Estimated by a model fitted to DFT

## CaCN2(01-12) (R-3m) with a CaCd2P2(0001) (P-3m1) overlayer
ML-estimated r²SCAN+rVV10 results
work of separation: 0.69 J/m²

## RbI(100) (Fm-3m) with a SrZnF4(001) (I41/a) overlayer
ML-estimated r²SCAN+rVV10 results
work of separation: 0.47 J/m²

## MgF2(101) (P42/mnm) with an IrGe(011) (Pnma) overlayer
ML-estimated r²SCAN+rVV10 results
remark: this method failed a lab check: work of separation
work of separation: 0.44 J/m²

## Na3OCl(100) (Pm-3m) with a Te2SO7(010) (Pmn21) overlayer
ML-estimated r²SCAN+rVV10 results
work of separation: 0.58 J/m²

## Cu2MgSiS4(010) (Pmn21) with an IrSi(010) (Pnma) overlayer
ML-estimated r²SCAN+rVV10 results
remark: this method failed a lab check: work of separation
work of separation: 1.21 J/m²

## Fm-3m SnTe(100) on Fm-3m CaF2(111)
ML-estimated r²SCAN+rVV10 results
work of separation: 0.25 J/m²

## Sb2Te3(0001) (R-3m) with an Ag2O3(110) (Fdd2) overlayer
ML-estimated r²SCAN+rVV10 results
work of separation: 1.37 J/m²

## R-3 Ba2BiSbO6(0001) on R-3m CsICl2(11-20)
ML-estimated r²SCAN+rVV10 results
work of separation: 0.34 J/m²

## interface between Ag(111) and ZnF2(100)
ML-estimated r²SCAN+rVV10 results
remark: this method has passed no lab check, and failed one on pairs that react
work of separation: 0.46 J/m²

## Immm V3B4(001) on Fd-3m Ge(110)
ML-estimated r²SCAN+rVV10 results
remark: this method failed a lab check: work of separation
work of separation: 3.79 J/m²

## interface between Pt(001) and MgAl2O4(001)
ML-estimated r²SCAN+rVV10 results
remark: this method failed a lab check: a work of adhesion's change between two substrates
work of separation: 1.13 J/m²

## CoGa(110) (Pm-3m) with a V2B3(111) (Cmcm) overlayer
ML-estimated r²SCAN+rVV10 results
work of separation: 3.33 J/m²

## YPO4(100) (I41/amd) with a TiS2(0001) (P-3m1) overlayer
ML-estimated r²SCAN+rVV10 results
work of separation: 0.36 J/m²

## Fddd Sc2S3(001) on R-3m RbTmO2(10-14)
ML-estimated r²SCAN+rVV10 results
work of separation: 0.83 J/m²

## Hf(10-10) (P63/mmc) with a HfH2(112) (I4/mmm) overlayer
ML-estimated r²SCAN+rVV10 results
work of separation: 3.89 J/m²

## P63/mmc Tm(0001) on Fm-3m Rb2PtCl6(111)
ML-estimated r²SCAN+rVV10 results
remark: this method failed a lab check: work of separation
work of separation: 2.27 J/m²

## FeP2(010) (Pnnm) with a ScGe(001) (Cmcm) overlayer
ML-estimated r²SCAN+rVV10 results
remark: this method failed a lab check: work of separation
work of separation: 2.1 J/m²

## KCl(100) (Fm-3m) with a RbBr(100) (Fm-3m) overlayer
ML-estimated r²SCAN+rVV10 results
work of separation: 0.19 J/m²

## VB(010) (Cmcm) with an AuSn(10-11) (P63/mmc) overlayer
ML-estimated r²SCAN+rVV10 results
work of separation: 3.15 J/m²

## Ga(010) on Li2O(111) (antifluorite structure)
ML-estimated r²SCAN+rVV10 results
remark: this method failed a lab check: a work of adhesion's change between two substrates
work of separation: 0.52 J/m²

## HfMo2(110) (Fd-3m) with a TbZn(100) (Pm-3m) overlayer
ML-estimated r²SCAN+rVV10 results
work of separation: 3.74 J/m²

## Dy(10-11) (P63/mmc) with a TaAs(001) (I41md) overlayer
ML-estimated r²SCAN+rVV10 results
work of separation: 3.49 J/m²

## interface between CuPd(110) and ZrSi(111)
ML-estimated r²SCAN+rVV10 results
remark: this method has passed no lab check, and failed one on pairs that react
work of separation: 3.45 J/m²

## Cmce CoGe2(201) on C2/c Pd5B2(100)
ML-estimated r²SCAN+rVV10 results
work of separation: 2.66 J/m²